These calculated values have been blurred a little, so none is exact

Q: What does approximate HSE06 give for a single Ga atom replacing Si directly beside Al at a site normally held by Si in diamond cubic Si [Fd-3m]?
A: The Fermi-level-dependent binding energy at the conduction band's bottom is -0.75 eV.

Q: What does approximate HSE06 give for Sr replacing a Hf atom next to Sr on the Hf site in polar orthorhombic HfO2 (remark: the host may rearrange around Sr_Hf–Sr_Hf(+2); the host may rearrange around Sr_Hf(+2))?
A: The binding energy evaluated at the host's own trapped hole's level is -0.36 eV.